These calculated values have been blurred a little, so none is exact

4H-SiC, O_i–C_i center by approximate HSE06 => (2+/1+) defect level above the top of the valence band 1.45 eV
monoclinic Ga2O3, Li_Ga–Fe_Ga center by approximate HSE06 => (0/1-) defect level above the top of the valence band 1.38 eV
alpha-quartz SiO2 (P3221), C on O's site next to interstitial F by approximate HSE06 (remark: C_O–F_i can rearrange into a lower defect) => (0/1-) defect level above the top of the valence band 5.93 eV
HfO2 (Pca2_1, No. 29), Ta_Hf–Al_Hf center by approximate HSE06 => (2+/1+) defect level above the top of the valence band 0.69 eV